Learned estimates of DFT results for possibly hypothetical materials (not first-principles results).

WPuO6 (P4/nmm) / ML-r²SCAN+U, with HSE06's ε∞ / low-frequency dielectric constant: 17.4
C19H21NO3 (P1) / ML-r²SCAN / low-frequency dielectric constant: 3.69
K3AsSe4 (R3c) / ML-r²SCAN and r²SCAN+rVV10 / low-frequency dielectric constant: 7.3
InGaCu2Se2S2 (C2) / ML-r²SCAN / low-frequency dielectric constant: 11.9
VTa2Th2TeN7 (P-1) / ML-r²SCAN / low-frequency dielectric constant: 31.5
Rb6TeSe2 (P31m) / ML-r²SCAN+rVV10 / low-frequency dielectric constant: 6.30
Ta8ScLu7O32 (C2) / ML-r²SCAN / low-frequency dielectric constant: 20.9
TiMg14Sr7K2F48 (P2_1/c) / ML-r²SCANh / low-frequency dielectric constant: 7.4
Zn2Ga4SnGeP8 (P21) / ML-r²SCANh / low-frequency dielectric constant: 11.2
Cr2ZnSi2O8 (C2/c) / ML-r²SCAN / low-frequency dielectric constant: 9.5
MnSb2S4 (Pnma) / ML-r²SCAN and HSE06 / low-frequency dielectric constant: 32.9
C7H3NO6U (P2_12_12_1) / ML-HSE / low-frequency dielectric constant: 5.17
CdZnZr2O6 (R3) / ML-r²SCAN / low-frequency dielectric constant: 21.0
Mg4NiMn2FeO8 (I4/mmm) / ML-r²SCAN+U+rVV10 and HSE06 / low-frequency dielectric constant: 12.9
MnScInS4 (Imma) / ML-r²SCAN and PBEsol+U / low-frequency dielectric constant: 15.4
VRbKO3 (C2/c) / ML-r²SCAN+U and HSE06 / low-frequency dielectric constant: 8.8
YGd3O6 (Ia-3) / ML-PBEsol+U / low-frequency dielectric constant: 14.6
BaBiRuSnO6 (P1) / ML-r²SCAN+U and HSE06 / low-frequency dielectric constant: 26.5
Mn5LaO12 (C2/m) / ML-r²SCAN+U+rVV10 and HSE06 / low-frequency dielectric constant: 14.8
FeCaN4F24 (R-3) / ML-r²SCAN+U+rVV10 and HSE06 / low-frequency dielectric constant: 4.17
Ba6BiAlB6O18 (R-3) / ML-r²SCAN / low-frequency dielectric constant: 13.5
RbK3Au2Bi2 (Pm) / ML-r²SCAN+rVV10 / low-frequency dielectric constant: 12.9
AgCuMn3Te4 (C2/m) / ML-r²SCAN and r²SCAN+rVV10 / low-frequency dielectric constant: 15.5
Cd2YCsTe4 (C2/m) / ML-r²SCAN+rVV10 and PBEsol+U / low-frequency dielectric constant: 12.6